Estimates for ideal, clean interfaces

When NiMnSb (100) deposited on Rb₂S₃ (100) is calculated with ML-estimated r2SCAN+rVV10 (remark: this method failed a lab check: work of separation), the work per unit area to separate the interface into two free surfaces is 1.6 J/m².
When MgSc₂S₄ (110) deposited on MnTiO₃ (101̄4) is calculated with ML-estimated r2SCAN+rVV10, the work per unit area to separate the interface into two free surfaces is 1.1 J/m².
When I4/mmm NbPd3(112) on P21/c MoO2(10-1) is calculated with ML-estimated r2SCAN+rVV10, the work per unit area to separate the interface into two free surfaces is 2.4 J/m².
We ran ML-estimated r2SCAN+rVV10 on PtSn₂ (110) deposited on SnO (001) (remark: this method failed a lab check: work of separation) and found that its work per unit area to separate the interface into two free surfaces is 0.4 J/m².
When Bi₄Se₃ (0001) deposited on Al (100) is calculated with ML-estimated r2SCAN+rVV10, the work per unit area to separate the interface into two free surfaces is 0.6 J/m².
When P4/mbm Hf3Si2(100) on R-3m BaTiF6(10-10) is calculated with ML-estimated r2SCAN+rVV10 (remark: this method failed a lab check: work of separation), the work per unit area to separate the interface into two free surfaces is 1.5 J/m².
We ran ML-estimated r2SCAN+rVV10 on Fd-3m Bi2Ru2O7(111) on Cmcm CaPtO3(010) (remark: this method failed a lab check: work of separation) and found that its work per unit area to separate the interface into two free surfaces is 2.2 J/m².
When ThIr₅ (101̄0) deposited on TiSi₂ (111) [Fddd] is calculated with ML-estimated r2SCAN+rVV10, the work per unit area to separate the interface into two free surfaces is 4.2 J/m².
When HoRh (110) deposited on Rb₂P₃ (001) is calculated with ML-estimated r2SCAN+rVV10 (remark: this method failed a lab check: work of separation), the work per unit area to separate the interface into two free surfaces is 0.8 J/m².
We ran ML-estimated r2SCAN+rVV10 on I4/mcm V5Si3(110) on P42/mnm CrO2(100) and found that its work per unit area to separate the interface into two free surfaces is 3.6 J/m².
We ran ML-estimated r2SCAN+rVV10 on Pd(111) on VSi2(0001) (C40 structure) (remark: this method has passed no lab check, and failed one on pairs that react) and found that its reversible work per unit area to separate the interface into two free surfaces is 4.4 J/m².
We ran ML-estimated r2SCAN+rVV10 on MnAs (101̄0) deposited on Ba₂ZrO₄ (001) (remark: this method failed a lab check: work of separation) and found that its work per unit area to separate the interface into two free surfaces is 0.5 J/m².
We ran ML-estimated r2SCAN+rVV10 on InS (100) deposited on Rb₂Se (110) and found that its work per unit area to separate the interface into two free surfaces is 0.5 J/m².
When Cmcm HfSi2(021) on Fm-3m Pd(100) is calculated with ML-estimated r2SCAN+rVV10, the work per unit area to separate the interface into two free surfaces is 4.3 J/m².
We ran ML-estimated r2SCAN+rVV10 on AlGaN₂ (100) [wurtzite (11-20)] deposited on CaZnF₄ (001) and found that its work per unit area to separate the interface into two free surfaces is 2.9 J/m².
We ran ML-estimated r2SCAN+rVV10 on Fe₄N (100) deposited on Ti₅Si₃ (101̄0) and found that its work per unit area to separate the interface into two free surfaces is 4.4 J/m².
We ran ML-estimated r2SCAN+rVV10 on Co₂Al₉ (011) deposited on AlGaN₂ (010) [wurtzite (10-10)] (remark: this method failed a lab check: work of separation) and found that its work per unit area to separate the interface into two free surfaces is 2.4 J/m².
We ran ML-estimated r2SCAN+rVV10 on In (101)/Y-ended YB₂ (112̄1) (aluminium diboride structure) (remark: this method has passed no lab check, and failed one on pairs that react) and found that its reversible work per unit area to separate the interface into two free surfaces is 1.8 J/m².
When P63/mmc Ti2AlC(0001) on P6/mmm YCu5(11-21) is calculated with ML-estimated r2SCAN+rVV10, the work per unit area to separate the interface into two free surfaces is 3.6 J/m².
When Al₃Sc (111)/BaO (001) (rock salt structure) is calculated with ML-estimated r2SCAN+rVV10 (remark: this method failed a lab check: a work of adhesion's change between two substrates), the reversible work per unit area to separate the interface into two free surfaces is 0.8 J/m².
We ran ML-estimated r2SCAN+rVV10 on Pm-3m ZrIr3(100) on I-42d ZnGeP2(110) (remark: this method failed a lab check: work of separation) and found that its work per unit area to separate the interface into two free surfaces is 3.9 J/m².
We ran ML-estimated r2SCAN+rVV10 on TiW (100) [bcc (100)] deposited on ZrTe (112̄0) and found that its work per unit area to separate the interface into two free surfaces is 2.4 J/m².
When R-3m MoB2(01-12) on Pm-3n V3Sn(111) is calculated with ML-estimated r2SCAN+rVV10, the work per unit area to separate the interface into two free surfaces is 5.3 J/m².
When TlF₃ (010) deposited on ZnO (101̄0) is calculated with ML-estimated r2SCAN+rVV10, the work per unit area to separate the interface into two free surfaces is 1 J/m².